Estimates, from a fitted model

For each compound: ML-estimated band gap [eV]; ML-estimated average atomic volume [Å³]; ML-estimated formation enthalpy [eV atom⁻¹]; ML-estimated highest zone-center phonon frequency [cm-1]; ML-estimated rigidity [GPa]
MnCrO2, 2.42, 10.89, -2.01, 518, 58
monoclinic Sr2CoPO6 (P21/c), 2.06, 12.01, -2.73, 974, 57
orthorhombic Sb0.89Bi0.11SeI (Pnma), 1.52, 31.5, -0.28, 216, 10.5
SrNd0.06La1.94Ti3O10, 3.37, 12.61, -3.55, 842, 77
NaNd0.01La0.99S3, 2.57, 24.2, -1.71, 397, 18.9
Cs2Pb0.97In0.03I5.97, 1.56, 45.8, -1.05, 146, 5.3
CeTl2Sb2S7, 1.54, 26.3, -0.71, 373, 14.4
SbS2, 1.65, 23.6, -0.25, 427, 17.9